# Approximate values from a learned model for materials that may not exist

Calculations on a dilute Mg solute in Gd (P6/mmm) with ML-r²SCAN yield a heat of solution from its element of -0.1 eV.
Calculations on a single aluminum impurity atom in platinum (Pt) with ML-r²SCAN yield a heat of solution from its element of -3.0 eV.
With ML-r²SCAN, we obtain for a single manganese impurity atom in zirconium (Zr) (No. 229) a heat of solution from its element of 0.2 eV.
Calculations on a single tin impurity atom in bismuth (Bi) (No. 166) with ML-r²SCAN+rVV10 yield a heat of solution from its element of 0.2 eV.
With ML-r²SCAN, we obtain for a single manganese impurity atom in ω-hafnium a heat of solution from its element of 0.5 eV.
With ML-r²SCAN, we obtain for a dilute Ge solute in Rh (P63/mmc) a heat of solution from its element of -0.8 eV.
Calculations on a single ruthenium impurity atom in copper (Cu) (No. 217) with ML-r²SCAN yield a heat of solution from its element of 0.9 eV.
Calculations on a dilute Ba solute in Ag (Fm-3m) with ML-r²SCAN yield a heat of solution from its element of 1.1 eV.
With ML-r²SCAN, we obtain for a single sulfur impurity atom in palladium (Pd) a heat of solution from its element of 0.3 eV.
Calculations on a single silver impurity atom in ruthenium (Ru) (No. 229) with ML-r²SCAN yield a heat of solution from its element of 1.8 eV.
With ML-r²SCAN, we obtain for a single silver impurity atom in vanadium (V) (No. 229) a heat of solution from its element of 1.0 eV.